Estimated by a model fitted to DFT

With ML-r2SCAN+rVV10, we obtain for fluorite-type DyH₂(111) grown on orthorhombic FeAl₆(001) a work of separation of 1.82 J/m².

Calculations on orthorhombic Sc₂Te₃(001) grown on orthorhombic LaScO₃(001) with ML-r2SCAN+rVV10 yield a work of separation of 1.49 J/m².

Calculations on P-6m2 WC(11-20) on R3m NiS(11-20) with ML-r2SCAN+rVV10 yield a work of separation of 2.8 J/m².

With ML-r2SCAN+rVV10, we obtain for orthorhombic LaRh(010) grown on cubic TbHg(100) a work of separation of 2.03 J/m².

With ML-r2SCAN+rVV10, we obtain for tetragonal BaTiO₃(110) grown on perovskite KTaO₃(110) a work of separation of 2.92 J/m².

Calculations on L10 NbIr(101) grown on monoclinic TiO(201̄) with ML-r2SCAN+rVV10 yield a work of separation of 3.47 J/m².

Calculations on TiSi₂(001) [Cmcm] grown on tetragonal SrWO₄(101) with ML-r2SCAN+rVV10 (remark: this method failed a lab check: work of separation) yield a work of separation of 0.66 J/m².

With ML-r2SCAN+rVV10, we obtain for fcc Pt(100) grown on L12 Ni₃Si(100) a work of separation of 5.03 J/m².

Calculations on Na(110) on TiSi2(111) (C49 structure) with ML-r2SCAN+rVV10 (remark: this method has passed no lab check, and failed one on pairs that react) yield a work of separation of 1.21 J/m².

With ML-r2SCAN+rVV10, we obtain for the litharge-type PbO(001)/Zr(0001) interface (remark: this method failed a lab check: a work of adhesion's change between two substrates) a work of separation of 0.94 J/m².

Calculations on β′-TaRu(111) grown on tetragonal Ta₃B₂(111) with ML-r2SCAN+rVV10 yield a work of separation of 4.8 J/m².

With ML-r2SCAN+rVV10, we obtain for A15 Nb₃Au(111) grown on orthorhombic ScSi(010) a work of separation of 2.87 J/m².

Calculations on orthorhombic HfSi₂(010) grown on tetragonal ZnGa₂S₄(100) with ML-r2SCAN+rVV10 (remark: this method failed a lab check: work of separation) yield a work of separation of 1.67 J/m².

Calculations on cubic LaH₂(110) grown on fcc Pt(110) with ML-r2SCAN+rVV10 yield a work of separation of 4.01 J/m².

Calculations on cubic TiC(100) grown on tetragonal TaTe₄(100) with ML-r2SCAN+rVV10 yield a work of separation of 0.54 J/m².

Calculations on hexagonal MoC(112̄0) grown on rhombohedral Ni₃C(011̄2) with ML-r2SCAN+rVV10 yield a work of separation of 4.16 J/m².

Calculations on CaFe2O4-type SrY₂O₄(001) grown on monoclinic TiS₃(001) with ML-r2SCAN+rVV10 yield a work of separation of 0.53 J/m².

Calculations on Im-3m Ta(110) on Pm-3m TbZn(111) with ML-r2SCAN+rVV10 yield a work of separation of 3.16 J/m².

Calculations on C49 ZrSi₂(010) grown on orthorhombic RuP₂(101) with ML-r2SCAN+rVV10 (remark: this method failed a lab check: work of separation) yield a work of separation of 3.56 J/m².

Calculations on I4/mcm Fe2B(001) on R-3m CaCN2(01-12) with ML-r2SCAN+rVV10 (remark: this method failed a lab check: work of separation) yield a work of separation of 0.93 J/m².

Calculations on orthorhombic La₃TaO₇(100) grown on rock-salt CdO(100) with ML-r2SCAN+rVV10 yield a work of separation of 1.01 J/m².

With ML-r2SCAN+rVV10, we obtain for orthorhombic AuSn₄(110) grown on trigonal SrMg₂Sb₂(101̄1) (remark: this method failed a lab check: work of separation) a work of separation of 0.7 J/m².

With ML-r2SCAN+rVV10, we obtain for hexagonal WC(101̄0) grown on cubic FeNi₃(110) a work of separation of 4.4 J/m².

Calculations on the FeB-type ZrSi(111)/Sr(111) interface with ML-r2SCAN+rVV10 (remark: this method has passed no lab check, and failed one on pairs that react) yield a work of separation of 1.56 J/m².

With ML-r2SCAN+rVV10, we obtain for bcc Ra(110) grown on cubic VN(100) a work of separation of 1.08 J/m².

Calculations on P42/mnm RuO2(101) on R-3m RbTbS2(10-14) with ML-r2SCAN+rVV10 (remark: this method failed a lab check: work of separation) yield a work of separation of 0.95 J/m².

Calculations on Td-TaIrTe₄(001) grown on cubic Nb₃Pt(111) with ML-r2SCAN+rVV10 yield a work of separation of 2.06 J/m².

With ML-r2SCAN+rVV10, we obtain for P63/mmc Hf(0001) on P63/mmc Ru(10-11) a work of separation of 5.67 J/m².

Calculations on the B-terminated rhombohedral MoB2-type MoB₂(0001)/Al(111) interface with ML-r2SCAN+rVV10 (remark: this method has passed no lab check, and failed one on pairs that react) yield a work of separation of 2.48 J/m².

Calculations on Pm-3m TaIr3(110) on P-6m2 WC(10-10) with ML-r2SCAN+rVV10 yield a work of separation of 5.29 J/m².

Calculations on trigonal GaPO₄(101̄2) grown on cubic CaO(100) with ML-r2SCAN+rVV10 yield a work of separation of 1.37 J/m².

With ML-r2SCAN+rVV10, we obtain for Pm-3m MgAg(100) on P41212 SiO2(100) (remark: this method failed a lab check: work of separation) a work of separation of 2.39 J/m².